Machine-learning estimates, not calculations

hexagonal Pt2Ge(10-10)/CsCl-type NdCd(110) by surrogate r2SCAN+rVV10 => interface separation energy 3.38 J/m^2
tetragonal Ga2AsP(100) [zincblende (110)]/orthorhombic AlGaN2(100) [wurtzite (11-20)] by surrogate r2SCAN+rVV10 => interface separation energy 1.43 J/m^2
delafossite PtCoO2(01-12)/hexagonal Mg(0001) by surrogate r2SCAN+rVV10 => interface separation energy 2.58 J/m^2
bcc Mo(100)/cubic LaTe(100) by surrogate r2SCAN+rVV10 => interface separation energy 2.53 J/m^2
rhombohedral RbLaO2(10-14)/kesterite Cu2ZnSnS4(001) by surrogate r2SCAN+rVV10 => interface separation energy 1.15 J/m^2
InSe(0001) (P6_3/mmc)/cubic K2Pt(111) by surrogate r2SCAN+rVV10 => interface separation energy 0.3 J/m^2
tetragonal TiAl(101)/cubic HfC(100) by surrogate r2SCAN+rVV10 => interface separation energy 2.49 J/m^2
Pmc21 ScAlN2(110) [wurtzite (10-10)] on F-43m NdPdBi(110) by surrogate r2SCAN+rVV10 => interface separation energy 1.87 J/m^2
cubic ScAl3(110)/trigonal CaCd2Sb2(0001) by surrogate r2SCAN+rVV10 (remark: this method failed a lab check: work of separation) => interface separation energy 1.47 J/m^2
P-3m1 HfTe2(0001) on Ccce AuSn4(001) by surrogate r2SCAN+rVV10 => interface separation energy 0.42 J/m^2
M'-GdTaO4(010)/orthorhombic Ag2BaSnSe4(001) by surrogate r2SCAN+rVV10 => interface separation energy 0.59 J/m^2
pyrochlore Ca2Nb2O7(110)/monoclinic ScNbO4(110) by surrogate r2SCAN+rVV10 => interface separation energy 1.13 J/m^2
cubic YP(100)/orthorhombic Rb2Se3(010) by surrogate r2SCAN+rVV10 (remark: this method failed a lab check: work of separation) => interface separation energy 0.47 J/m^2
β′-NbRu(110)/monoclinic TaSe3(001) by surrogate r2SCAN+rVV10 => interface separation energy 2.24 J/m^2
orthorhombic BaPbO3(121)/cubic GaSb(110) by surrogate r2SCAN+rVV10 => interface separation energy 1.97 J/m^2
tetragonal HfH2(101)/tetragonal Ta3B2(110) by surrogate r2SCAN+rVV10 => interface separation energy 3.88 J/m^2
Fm-3m CoSi2(111) on I4/mmm TiH2(112) by surrogate r2SCAN+rVV10 => interface separation energy 2.32 J/m^2
orthorhombic BaZnOS(010)/cubic CdS(100) by surrogate r2SCAN+rVV10 => interface separation energy 0.91 J/m^2
Ta(110)/ZnWO4(010) (wolframite type) stack by surrogate r2SCAN+rVV10 (remark: this method failed a lab check: a work of adhesion's change between two substrates) => work of interfacial separation per unit area 2.17 J/m^2
R-3c LaCuO3(01-12) on I4/mmm La2BiO2(101) by surrogate r2SCAN+rVV10 => interface separation energy 3.53 J/m^2
R-3m KLaO2(10-14) on Fm-3m KCl(110) by surrogate r2SCAN+rVV10 => interface separation energy 0.38 J/m^2
P21/m HfS3(001) on Pbcn Rh2O3(001) by surrogate r2SCAN+rVV10 => interface separation energy 0.57 J/m^2
F-43m InAs(111)A on R-3m KNdS2(0001) by surrogate r2SCAN+rVV10 => interface separation energy 0.31 J/m^2
P63/mmc Be(10-10) on P21/c Co2Al9(001) by surrogate r2SCAN+rVV10 => interface separation energy 2.98 J/m^2